{"formula": "Ac2O6S", "sg": "C2/c", "xc": "ML-DFT-r2SCAN", "predicted band gap [eV]": 5.59}
{"formula": "CuFe2Zn2TeO8", "sg": "P2/c", "xc": "ML-r2SCAN+U", "predicted band gap [eV]": 1.02}
{"formula": "WNa4O2N2", "sg": "P-1", "xc": "ML-DFT-r2SCAN", "predicted band gap [eV]": 2.84}
{"formula": "Bi2Te2S", "sg": "R3m", "xc": "ML-r2SCAN+rVV10", "predicted band gap [eV]": 0.81}